Properties predicted by machine learning for real and hypothetical materials (not first-principles results)

Compound & Symmetry & Case & Functional & Remark & Result \\
\hline
Cu2CdGeS4 (copper cadmium germanium sulfide) & I-42m & (1 1 2) slab & ML-DFT (r2SCAN) & - & VBM depth below vacuum 5.4 eV \\
a-Ga5S31Se35Si29 & - & - & an ML model of a learned potential & - & ρ_mass 2.6 g/cc \\
Nb on O-terminated diamond(110) & - & - & ML-DFT (r2SCAN) & - & specific interface energy γi -3.8 J m-2 \\
In7Ga5Sb4P8 & P-43m & temperature: 300 & ML-r2SCAN+rVV10 & - & average LTC at 300 K excluding isotope scattering, from r2SCAN Boltzmann transport calculations 16 W/m·K \\
ScCuCd & Cmcm & - & ML-DFT (r2SCAN) & - & shear modulus of elasticity 36 GPa \\
Zn(0001) on Ni2Si(100) (Co2Si structure) & - & - & ML-r2SCAN+rVV10 & this method failed a lab check & W_sep 2.4 J m-2 \\
Ce8DyAsS6 & P4mm & - & ML-DFT (r2SCAN) & 4f levels left out & estimated bandgap energy 0.0 eV \\
RbSb(SO4)2 & R32 & Rb_Sb + Sb_Rb antisite pair, charge: 0 & ML-DFT (r2SCAN) & - & energy cost of swapping two nearby atoms 1.2 eV \\
MgV4Os5 & P4/mmm & (110) surface & ML-DFT (r2SCAN) & - & surface energy 2.7 J m-2 \\
In0.4375Al0.5625As0.625Sb0.375/In0.625Al0.375P0.5Sb0.5 (substrate: InP(001)) & - & - & ML-HSE06 + spin-orbit coupling & this method failed a lab check & conduction-band offset (In0.625Al0.375P0.5Sb0.5 minus In0.4375Al0.5625As0.625Sb0.375) 0.1 eV \\
a-Se46Te47W7 & - & - & ML-r2SCAN+rVV10 & a learned potential made the glass & E_form 0.0 eV atom⁻¹ \\
BiGaO2 & P63/mmc & - & ML-r2SCAN+D3 & - & formation energy -1.5 eV atom⁻¹ \\
Al44B8Co39W9 metallic glass & - & - & ML-DFT (r2SCAN) & a learned potential made the glass & mass density ρm 7.0 g/cc \\
Li3Mg3Sn6Ge2Au2 & P63/mcm & - & ML-DFT (r2SCAN) & without LO-TO splitting & highest-frequency Γ mode without LO–TO splitting 315 cm-1 \\
cubic beryllium sulfide (110) covered by trigonal MgO2H2 (0001) & - & - & ML-r2SCAN+rVV10 with HSE06 band edges & - & valence-band offset (MgO2H2 minus BeS) 1.6 eV \\
C14H9NOS & P21 & (1 0 0) slab & ML-DFT (r2SCAN) & - & surface energy 0.0 J m-2 \\
a-P0.56Hf0.44O2.28 & - & - & ML-DFT (r2SCAN) & a learned potential made the glass & dielectric constant κ (static) 8 \\
Zn2BeO3 & Imm2 & Br on O's site, in the growth that favours it most & ML-r2SCAN with HSE06 band edges & further charges may be stable & formation energy with the Fermi level at midgap 0.9 eV \\
Sr5Zn5Ge4As12 & P3 & - & ML-G0W0 with spin-orbit coupling & - & estimated bandgap energy 0.8 eV \\
InGaAs2 (110) with a dicopper antimonide overlayer & - & - & ML-r2SCAN with HSE06 band edges & this method failed a lab check & ΦBn 0.0 eV \\
aluminum arsenide/In0.0625Ga0.9375As0.625Sb0.375 (substrate: GaAs0.625Sb0.375(110)) & - & - & ML-HSE06 + spin-orbit coupling & this method failed a lab check & conduction-band offset (In0.0625Ga0.9375As0.625Sb0.375 minus AlAs) -0.3 eV \\
cadmium sulfide (0001) with a Ru2Si overlayer & - & - & ML-DFT (r2SCAN) & - & specific interface energy γi 1.2 J m-2 \\
silicon (111) with a Nb4N5 overlayer & - & - & ML-DFT (r2SCAN) & - & specific interface energy γi 1.4 J m-2 \\
Y2(CO3)3 & I213 & interstitial H, in the growth that favours it most & ML-r2SCAN with HSE06 band edges & further charges may be stable & formation energy with the Fermi level at midgap 1.6 eV \\